Machine-learning estimates, not calculations

Crystal  Symmetry  Case  Method  Remark  Result
gallium nitride (GaN)  -  Zr$_{\mathrm{Ga}}$-P$_{\mathrm{N}}$  surrogate DFT-HSE06  -  binding energy (positive if they attract) (P_N(0) + Zr_Ga(+1) → P_N–Zr_Ga(+1)) -0.21 eV
monoclinic indium gallium zinc oxide (InGaZnO$_{4}$)  P2/m, #10  Ti$_{\mathrm{Zn}}$-Lu$_{\mathrm{In}}$, an ordered alloy  surrogate DFT-HSE06  -  binding energy (positive if they attract) (Lu_In(0) + Ti_Zn(+2) → Lu_In–Ti_Zn(+2)) 0.11 eV
GeO2  P42/mnm  Co migration by the interstitial mechanism, rutile, charge +3  estimated DFT-r2SCAN  -  migration barrier 2.21 eV
β-Si$_{3}$N$_{4}$  -  V$_{\mathrm{N}}$-P$_{\mathrm{N}}$  ML-predicted DFT-HSE06  shallow levels aren't counted  transition level above valence band (0/-1) 2.77 eV
hexagonal BN  -  Cu-on-B substitution next to a La-on-B substitution  ML-DFT-HSE06  -  binding energy (positive if they attract) (Cu_B(0) + La_B(0) → Cu_B–La_B(0)) 2.03 eV
zinc-blende SiC  -  Se$_{\mathrm{C}}$-C$_{\mathrm{Si}}$  surrogate DFT-HSE06  shallow levels aren't counted  transition level below conduction band (+1/0) 0.15 eV
InP  F-43m  W migration by the vacancy mechanism, zinc-blende, on In's site, paired with a vacancy of In, charge 0  surrogate DFT-HSE06  -  migration barrier 2.24 eV
β-Ga$_{2}$O$_{3}$  -  F$_{\mathrm{O}}$-Ag$_{\mathrm{Ga}}$  ML-DFT-HSE06  shallow levels aren't counted  transition level above valence band (+1/0) 1.01 eV
monoclinic ZrO$_{2}$  -  Fe$_{\mathrm{i}}$-Ti$_{\mathrm{Zr}}$  ML-predicted DFT-HSE06  shallow levels aren't counted  transition level above valence band (+2/+1) 2.4 eV
α-quartz SiO2  P3221  Sc on Si's site next to interstitial F  estimated DFT-HSE06  -  binding energy (positive if they attract) (Sc_Si(-1) + F_i(0) → Sc_Si–F_i(-1)) 0.96 eV
zinc telluride (ZnTe)  -  iodine interstitial migration, charge state +1  ML-DFT-HSE06  -  migration barrier 0.99 eV
Si  -  Cu$_{\mathrm{i}}$-Sb$_{\mathrm{Si}}$  ML-predicted DFT-HSE06  -  binding energy (positive if they attract) (between neutral defects) 0.25 eV
monoclinic HfO2  P21/c  Sc on Hf's site next to Si on Hf's site  surrogate DFT-HSE06  shallow levels aren't counted  transition level above valence band (+1/0) 0.5 eV
monoclinic ordered Hf$_{0.5}$Zr$_{0.5}$O$_{2}$  Pc, #7  Ca$_{\mathrm{Hf}}$-As$_{\mathrm{Hf}}$, an ordered alloy  ML-predicted DFT-HSE06  shallow levels aren't counted  transition level above valence band (-1/-3) 3.75 eV
alpha-Al$_{2}$O$_{3}$  R-3c, #167  Mn$_{\mathrm{Al}}$-La$_{\mathrm{Al}}$  estimated DFT-HSE06  -  binding energy (positive if they attract) (Fermi level at the conduction band's bottom) 0.45 eV
Ge  -  phosphorus–vacancy pair moving on the germanium sublattice, charge state -1  estimated DFT-r2SCAN  -  migration barrier 1.55 eV
diamond (C)  -  V$_{\mathrm{C}}$-Te$_{\mathrm{C}}$  ML-predicted DFT-HSE06  -  binding energy (positive if they attract) (between neutral defects) 11.66 eV
zinc-blende Si$_{0.5}$Ge$_{0.5}$  -  Co$_{\mathrm{i}}$-V$_{\mathrm{Si}}$, an ordered alloy  estimated DFT-HSE06  shallow levels aren't counted  transition level above valence band (0/-1) 0.43 eV
zinc-blende ZnS  F-43m  Hf on Zn's site next to Hf on Zn's site  ML-DFT-HSE06  -  binding energy (positive if they attract) (Hf_Zn(0) + Hf_Zn(+1) → Hf_Zn–Hf_Zn(+1)) 0.64 eV
molybdenite (MoS$_{2}$)  P6$_{3}$/mmc, #194  Sb$_{\mathrm{Mo}}$-O$_{\mathrm{S}}$  estimated DFT-HSE06  -  binding energy (positive if they attract) (between neutral defects) 0.22 eV
bixbyite In$_{2}$O$_{3}$  -  S$_{\mathrm{O}}$-Mg$_{\mathrm{In}}$  ML-estimated DFT-HSE06  -  binding energy (positive if they attract) (Mg_In(-1) + S_O(+2) → Mg_In–S_O(+1)) 1.42 eV
zinc oxide (ZnO)  -  Mg$_{\mathrm{Zn}}$-C$_{\mathrm{Zn}}$  ML-predicted DFT-HSE06  shallow levels aren't counted  transition level above valence band (+2/0) 2.24 eV
cubic Sc$_{2}$O$_{3}$  -  F$_{\mathrm{O}}$-B$_{\mathrm{Sc}}$  estimated DFT-HSE06  shallow levels aren't counted  transition level below conduction band (+2/+1) 5.22 eV
fluorite CaF$_{2}$  -  Co$_{\mathrm{i}}$-B$_{\mathrm{Ca}}$  ML-estimated DFT-HSE06  shallow levels aren't counted  transition level above valence band (+3/+2) 3.21 eV
BAs  F-43m  H migration by the interstitial mechanism, zinc-blende, charge -1  surrogate DFT-r2SCAN  -  migration barrier 1.03 eV
gallium phosphide (GaP)  -  Ge$_{\mathrm{Ga}}$-C$_{\mathrm{Ga}}$  ML-estimated DFT-HSE06  -  binding energy (positive if they attract) (C_Ga(-1) + Ge_Ga(+1) → C_Ga–Ge_Ga(0)) 0.56 eV
Cu2O  Pn-3m  As migration by the interstitial mechanism, cuprite, charge +1  ML-estimated DFT-r2SCAN  -  migration barrier 0.66 eV
zinc-blende CdTe  F-43m  Mg on Cd's site next to Se on Te's site  ML-estimated DFT-HSE06  -  binding energy (positive if they attract) (between neutral defects) 0.17 eV
anatase TiO$_{2}$  -  Sr$_{\mathrm{Ti}}$-Ga$_{\mathrm{Ti}}$  surrogate DFT-HSE06  shallow levels aren't counted  transition level above valence band (0/-1) 0.97 eV
zinc-blende GaAs  F-43m  Cl on As's site next to Nb on Ga's site  ML-predicted DFT-HSE06  -  binding energy (positive if they attract) (Fermi level at the conduction band's bottom) 0.77 eV
α-SnO  -  La$_{\mathrm{Sn}}$-C$_{\mathrm{O}}$  ML-predicted DFT-HSE06  -  binding energy (positive if they attract) (between neutral defects) 0.31 eV
cubic zirconium nitride (ZrN)  Fm-3m, #225  zinc–vacancy pair moving on the nitrogen sublattice, rock-salt  estimated DFT-r2SCAN  -  migration barrier 3.76 eV